Values estimated by a neural network for known or invented materials.

## rhombohedral YIn2GaS6 (R3, no. 146)
ML-DFT (r2SCAN) results
hole mass: 1.54 m_e

## monoclinic GaAl3N4 (Pm, no. 6)
ML-DFT (r2SCAN) results
hole mass: 1.66 m_e

## tetragonal MnTiHfO6 (P42nm, no. 102)
ML-r2SCAN+U results
hole mass: 1.98 m_e

## tetragonal H15C15N2O3 (P4/mmm, no. 123)
ML-r2SCAN+rVV10 results
hole mass: 6.7 m_e

## monoclinic K2HfAg2Te4 (C2/m, no. 12)
ML-r2SCAN+rVV10 results
hole mass: 0.41 m_e

## triclinic C18H20CdN6O8 (P-1, no. 2)
ML-r2SCAN+rVV10 results
hole mass: 12.5 m_e

## GaOF (R-3)
ML-r2SCAN+U+rVV10 results
hole mass: 6.8 m_e

## monoclinic Ba(N3)2 (P21/m, no. 11)
ML-DFT (r2SCAN) results
hole mass: 5.5 m_e